# A fitted model's guesses for real and hypothetical materials

Calculations on Fe2BiSe4 [P4/nnc] with ML-r2SCAN+rVV10 yield a gap slope with pressure of -32 meV/GPa.
Calculations on orthorhombic CuAu8Sn2 [#71] with ML-r²SCAN yield a lowest plasmon of 11.2 eV.
Calculations on monoclinic NaCrH4 [#15] with ML-r2SCAN+U yield a vibrational free energy (200 K) of 138.2 meV/atom.
With ML-r2SCAN+rVV10 shifted to the HSE06 gap, we obtain for monoclinic BaTb2MgAg2Br12 [#15] an onset of direct absorption at 10 per μm of 4.92 eV.
Calculations on triclinic HfCuAgSnS2F2 [#2] with ML-r²SCAN yield an estimated least direct gap of 1.63 eV.
Calculations on rhombohedral Fe2CaZn9 [#166] with ML-r²SCAN yield a lowest plasma frequency of 2.45 eV.
Calculations on rhombohedral Cs6K4Pb5Br25Cl5 [#146] with ML-r2SCAN+U+rVV10 shifted to the HSE06 gap yield a refractive index at 589 nm (along c) of 2.10.
Calculations on tetragonal PrZr2Mg3 [#123] with ML-r²SCAN yield a reflectance (450 nm) of 57.5 %.